compound	space group	case	method	remark	result
Mo2N/InGaAs2(110) interface	-	-	ML-r2SCAN with HSE06 band edges	this method failed a lab check	electron Schottky barrier -0.16 eV
Ga10GeSbAu5	P31m	-	ML-r2SCAN	-	bulk modulus K 78 GPa
ZnO2H2(001)/Ge(110), lattice match 2	-	-	ML-r2SCAN+rVV10 with HSE06 band edges	-	barrier height for holes going from the film to the substrate -3.74 eV
CsLi2Sb	R-3m, no. 166	O substitutional on Sb	ML-r2SCAN+rVV10 with HSE06 band edges	further charges may be stable	transition level ε(+/0) measured from the VBM 0.97 eV
MoNiP	P-62m	neutral Mo vacancy, Mo-rich	ML-r2SCAN	-	defect formation enthalpy ΔHf 0.26 eV
CaSe(100)/MgB2(0001), lattice match 3	-	-	ML-r2SCAN+rVV10	this method failed a lab check	W_sep 1.08 J m-2
Ga(010) contact to 1L-WSi2N4	-	-	ML-r2SCAN+rVV10	-	work of separation without relaxation 0.26 J m-2
Co–Zn–B glass (63 at.% Co, 7 at.% Zn and 30 at.% B)	-	-	ML-r2SCAN	a learned potential made the glass	mass density (ρ) 8.01 g/cm^3
K0.5Ag0.5NbO3/La0.5Bi0.5Sc0.5In0.5O3 on KTaO3(001)	-	-	an ML model of a dielectric-dependent hybrid+SOC	this method failed a lab check	barrier height for holes going from the first layer to the second layer -0.47 eV
NaSbTeO6	P312	-	ML-r2SCAN	-	estimated bandgap 3.29 eV
amorphous lanthanum titanium tantalum yttrium oxide (Ti/(La+Ti+Ta+Y) = 0.19, Ta/(La+Ti+Ta+Y) = 0.18, Y/(La+Ti+Ta+Y) = 0.16)	-	-	ML-r2SCAN+rVV10	a learned potential made the glass	mass density (ρ) 6.17 g/cm^3
MgNiGe2(103) slab	P4/nmm, no. 129	-	ML-r2SCAN	-	work function φ 4.21 eV
In0.375Ga0.625As/InAs on InAs(001)	-	-	ML-HSE06+SOC	this method failed a lab check	barrier height for holes going from the first layer to the second layer 0.21 eV
NdCoGe3	I4mm, no. 107	-	ML-r2SCAN	-	G-modulus 57 GPa
NiPdSb6	C2/m	Pd and Sb on each other's sites, charge: 0	ML-r2SCAN	-	ΔE for site exchange of a nearby atom pair 1.93 eV
Na2LaBiO4	I-42m, no. 121	-	ML-HSE06	-	estimated bandgap 3.02 eV
CuNbF6	Fm-3m	(110) surface	ML-r2SCAN	-	γ_surf 0.17 J m-2
ScNiGa2/Si(100) interface	-	-	ML-r2SCAN	-	specific interface energy γi 0.73 J m-2
RbCuThTe3	Cmcm, no. 63	-	ML-r2SCAN and r2SCAN+rVV10	-	static dielectric constant κ 12.5
Mg3Sc2Se6	R3, no. 146	Y substitutional on Se	ML-r2SCAN+rVV10 with HSE06 band edges	further charges may be stable	acceptor ionization energy (0/-) 2.25 eV
Hf2GePbS6	P-1, no. 2	-	ML-r2SCAN+rVV10	-	hole effective mass mp* 0.74 m0
lanthanum disulfide	Pnma, no. 62	F substitutional on S	ML-HSE06	further charges may be stable	transition level ε(+/0) measured from the VBM 1.16 eV
Ba2GaNbO6	Fm-3m, no. 225	vacant O site	ML-DD-RSH-CAM	further charges may be stable	transition level ε(+/0) measured from the VBM 4.11 eV
Sc6WO12	R-3, no. 148	-	ML-HSE06	without LO-TO splitting	top zone-centre optical mode 851 cm⁻¹